Machine-learning estimates, not calculations

Formula; Symmetry; System; Method; Remark; Result
4H-silicon carbide; -; F_{C}–Te_{C}; ML-HSE06; shallow levels aren't counted; (−/0) level relative to the valence band maximum 2.89 eV
C; Fd-3m; Ge on C's site next to interstitial O; estimated HSE06; -; E_bind for (Ge_{C}-O_{i})²⁻ formed from Ge_{C}⁰ + O_{i}²⁻ (> 0 is attractive) 0.66 eV
bixbyite In2O3; Ia-3; interstitial H next to interstitial Mn; estimated HSE06; -; E_bind for (H_{i}-Mn_{i})⁺ formed from H_{i}⁺ + Mn_{i}⁰ (> 0 is attractive) 0.26 eV
2H-molybdenum disulphide; P63/mmc, no. 194; Mg_{Mo}–C_{i}; ML-HSE06; shallow levels aren't counted; (−/0) level relative to the valence band maximum 0.44 eV